Within ML-DFT-r2SCAN, the a-SiO2/a-HfO2 heterostructure with a ternary oxide interlayer of 75 cation% Al and 25 cation% Ac (remark: a learned potential made the glass; this method failed a lab check; the HfO2 is largely crystalline) is found to have a V_t shift of -0.14 V.

Within ML-DFT-r2SCAN, amorphous SiO2/HfO2 with an oxide layer of 75% Ti and 25% Nd (remark: a learned potential made the glass; this method failed a lab check; the HfO2 is largely crystalline) is found to have a V_t shift of -0.19 V.

the a-SiO2/a-HfO2 heterostructure with a ternary oxide interlayer of 75 cation% La and 25 cation% B was studied in ML-DFT-r2SCAN (remark: a learned potential made the glass; this method failed a lab check; the HfO2 is largely crystalline), where its V_t shift equals -0.55 V.

Within ML-DFT-r2SCAN, the a-SiO2/a-HfO2 heterostructure with a ternary oxide interlayer of 75 cation% Y and 25 cation% Cs (remark: a learned potential made the glass; this method failed a lab check; the HfO2 is largely crystalline) is found to have a V_t shift of -0.79 V.